The (111) face of Bi$_{2}$P$_{2}$OSe$_{5}$ (space group P$\bar{1}$) was studied in ML-r2SCAN+rVV10, where its ionization potential equals 5.48 eV.
Within ML-r2SCAN+rVV10, CuTa$_{2}$Te$_{4}$ (space group P2$_{1}$/m) is found to have a heat of formation of -0.33 eV per atom.